# Surrogate-model predictions for known or invented materials (not simulated directly)

Formula  Space group  Functional  Result
Au₂Sr₄Sb  R-3m  ML-DFT (r2SCAN)  absorptive part of the interband relative permittivity at 1 eV 17.7
Hf₇MgSn₅BRu₆  P1  ML-DFT (r2SCAN)  atomic volume 18.4 Å3/atom